Every entry in this file is a machine-learned estimate of what the listed functional would return, not a calculated or measured result. Some random noise has been added.

The binding energy (cost of moving the two defects far apart, all species neutral) for substitutional Sb on the Se site adjacent to one Sb atom in place of a host W atom in 1L-WSe2, according to ML-predicted HSE06, is about 0.9 eV.
For the binding energy (positive if they attract) (between neutral defects) of the N_i–Sb_Se pair in 2H-tungsten diselenide (P6_3/mmc), ML-predicted HSE06 yields 1.93 eV.
The ML-predicted r2SCAN result for the dopant segregation energy (best interface site relative to the semiconductor interior, negative if the interface is preferred) of one Sb atom in place of a host Si atom at the buried interface of a-HfO2-covered Si(100) (remark: an idealized interface; a learned potential made the glass) is -0.4 eV.
The predicted interfacial segregation energy (energy at the preferred interface site, taking the semiconductor interior as zero) for an interstitial N atom at the interface that Si(100) forms with MoN (remark: an idealized interface), using ML-predicted r2SCAN, is -1.3 eV.
For the Pd(111)/rock salt-structured NbN(001) stack with 5.2 atoms/nm² of B between the layers (remark: this method has passed no lab check, and failed one on pairs that react), we find the ML-predicted r2SCAN+rVV10 relaxed separation energy per unit area to be 2.7 J/m².
For CuAu(101) bonded to rock salt-structured NaF(001) with 7.2 atoms of O per square nanometre in between (remark: this method failed a lab check: a work of adhesion's change between two substrates), the relaxed separation work at the ML-predicted r2SCAN+rVV10 level of theory is 0.37 J/m².
Here the relaxed separation work for the interface between Zr(0001) and FeB-structured TiSi(110) containing 1.3e15 atoms/cm² of H (remark: this method has passed no lab check, and failed one on pairs that react) is given by ML-predicted r2SCAN+rVV10 as 2.5 J/m².
As for the (Mn_Ge–W_i) defect complex in zinc blende Si0.5Ge0.5 (F-43m, ordered mixed crystal), the complex binding energy (neutral pair from neutral constituents, positive = bound) with ML-predicted HSE06 comes out at 2.48 eV.
The pair binding energy (neutral defects, > 0 is attractive) obtained with ML-predicted HSE06 for the sulfur–nitrogen complex (S(O)–N(i)) in alpha-Al2O3 is about -0.01 eV.
System: a C_Zr-Zn_Zr pair in HfZrO4 (No. 7, long-range-ordered alloy); functional: ML-predicted HSE06; complex binding energy for neutral pair from neutral constituents (> 0 is attractive): -0.12 eV.
For Pb(111) deposited over 3/4 ML of C on Hf-ended aluminium diboride-structured HfB2(0001) (remark: not checked against measurements), the ML-predicted r2SCAN relaxed adhesion energy (work per area to split the interface, minimized over which surface keeps the impurity) is 1.21 J/m².
The entry for one Co atom in an interstitial position at the boundary between Ge(110) and a film of NiAl (remark: an idealized interface) records the ML-predicted r2SCAN segregation energy (final minus initial energy as the dopant leaves the semiconductor interior for the best interface site) as about -2.4 eV.
For In on B's site next to Na on B's site in h-BN (P63/mmc), the ML-predicted HSE06 pair binding energy (neutral defects, energy released on pairing) is 2.2 eV.
The short answer is that the ML-predicted r2SCAN relaxed separation energy per unit area for the Ta(110)/rock salt-structured MgO(110) stack with S at 12.6 atoms per nm² between the layers (remark: not checked against measurements) is about 0.61 J/m².
Question: For the Os(0001)/B-ended aluminium diboride-structured NbB2(0001) boundary decorated with an amount of H equivalent to 0.44 ML (remark: not checked against measurements), what is the work of separation in ML-predicted r2SCAN? Answer: 1.9 J/m².
This section concerns the nearest-neighbour configuration of one N atom in place of a host S atom and one Ni atom in place of a host Mo atom in 1L-MoS2, whose binding energy (separated minus paired, all defects neutral) in ML-predicted HSE06 is 0.7 eV.
For a system consisting of a nitrogen–tungsten defect pair (N_O–W_Al) in alpha-alumina, the ML-predicted HSE06 binding energy (positive if they attract) (between neutral defects) is 2.4 eV.
ML-predicted HSE06 | As on N's site next to interstitial O in h-BN (P63/mmc) | E_bind for neutral defects (> 0 is attractive) | about 0.9 eV
